K<sub>0.5</sub>Na<sub>0.5</sub>TaO<sub>3</sub>–BaSnO<sub>3</sub> heterointerface, (001) orientation, at the in-plane lattice constant of CaHf<sub>0.75</sub>Ti<sub>0.25</sub>O<sub>3</sub> | an ML model of a dielectric-dependent hybrid+SOC (remark: this method failed a lab check) | hole barrier from the first layer into the second 0.35 eV